Crystal	Functional	Remark	Static dielectric constant
amorphous Al81Si13Ta6 oxide	ML-DFT (r2SCAN)	a learned potential made the glass	8.4
ZrSiAlON glass (16.9 at.% Zr, 13.1 at.% Si, 7.5 at.% Al, 45 at.% O and 17.5 at.% N)	ML-DFT (r2SCAN)	a learned potential made the glass	14.6
glassy hafnium silicon oxynitride (Hf<sub>0.81</sub>Si<sub>0.19</sub>O<sub>0.8</sub>N<sub>0.8</sub>)	ML-DFT (r2SCAN)	a learned potential made the glass	21.0
glassy Te<sub>0.52</sub>Ge<sub>0.3</sub>Si<sub>0.15</sub>S<sub>0.03</sub>	ML-DFT (r2SCAN)	a learned potential made the glass	18.8
melt-quenched amorphous Ti<sub>0.92</sub>C<sub>0.08</sub> (2.435 g/cm3)	ML-DFT (r2SCAN)	a learned potential made the glass	16.6
amorphous Ge14Sb22Si4Te60	ML-DFT (r2SCAN)	a learned potential made the glass	33.7
glassy hafnium silicon aluminum oxynitride (Hf<sub>0.69</sub>Si<sub>0.21</sub>Al<sub>0.1</sub>O<sub>0.688</sub>N<sub>0.841</sub>)	ML-DFT (r2SCAN)	a learned potential made the glass	19.4
glassy Ta<sub>0.52</sub>Sr<sub>0.48</sub>O<sub>1.78</sub>	ML-DFT (r2SCAN)	a learned potential made the glass	14.2
melt-quenched amorphous In<sub>0.51</sub>Sb<sub>0.28</sub>Ag<sub>0.21</sub>	ML-DFT (r2SCAN)	a learned potential made the glass	28.5
glassy Te<sub>0.54</sub>Ge<sub>0.39</sub>S<sub>0.07</sub>	ML-DFT (r2SCAN)	a learned potential made the glass	26.4
glassy Mg<sub>0.73</sub>Sn<sub>0.15</sub>Al<sub>0.12</sub>O<sub>1.21</sub>	ML-DFT (r2SCAN)	a learned potential made the glass	11.0
amorphous Si49Cu30La21 oxynitride with 14% N	ML-DFT (r2SCAN)	a learned potential made the glass	11.5
glassy Te<sub>0.51</sub>Al<sub>0.42</sub>Nb<sub>0.07</sub>O<sub>1.82</sub>	ML-DFT (r2SCAN)	a learned potential made the glass	13.6
amorphous Zr36Al35La29 oxynitride with 44% N	ML-DFT (r2SCAN)	a learned potential made the glass	21.6
glassy silicon tellurium barium boron oxynitride (Si<sub>0.45</sub>Te<sub>0.4</sub>Ba<sub>0.08</sub>B<sub>0.07</sub>O<sub>0.466</sub>N<sub>0.946</sub>)	ML-DFT (r2SCAN)	a learned potential made the glass	13.5
glassy Zr<sub>0.46</sub>Zn<sub>0.43</sub>Ti<sub>0.11</sub>O<sub>1.57</sub>	ML-DFT (r2SCAN)	a learned potential made the glass	20.9
glassy In<sub>0.56</sub>Ge<sub>0.26</sub>Zn<sub>0.18</sub>O<sub>1.54</sub>	ML-DFT (r2SCAN)	a learned potential made the glass	13.7
melt-quenched amorphous Hf<sub>0.73</sub>Si<sub>0.27</sub> (2.362 g/cm3)	ML-DFT (r2SCAN)	a learned potential made the glass	17.1
glassy Zr<sub>0.79</sub>W<sub>0.21</sub>O<sub>x</sub>	ML-DFT (r2SCAN)	a learned potential made the glass	20.3
glassy Zn<sub>0.49</sub>Si<sub>0.41</sub>B<sub>0.1</sub>O<sub>1.46</sub>	ML-DFT (r2SCAN)	a learned potential made the glass	7.44
amorphous Sb22Se53S25	ML-DFT (r2SCAN)	a learned potential made the glass	15.7
glassy Al<sub>0.38</sub>Ge<sub>0.21</sub>Se<sub>0.21</sub>Sb<sub>0.2</sub>	ML-DFT (r2SCAN)	a learned potential made the glass	16.7
glassy silicon-nitrogen (89 at.% Si and 11 at.% N, 2.263 g/cm3)	ML-DFT (r2SCAN)	a learned potential made the glass	16.1
glassy Ge<sub>0.6</sub>Mg<sub>0.33</sub>Al<sub>0.07</sub>O<sub>1.64</sub>	ML-DFT (r2SCAN)	a learned potential made the glass	8.7